- MgAl2C2(10-11) covered by KNO3(11-20): ML-r²SCAN+rVV10 with HSE06 band edges barrier height for holes going from KNO3 to MgAl2C2 -4.43 eV
- TiN(001) on Al-ended Ti2AlN(0001) (211 MAX structure): ML-r²SCAN+rVV10 (remark: this method failed a lab check) work of separation W_sep 1.54 J/m2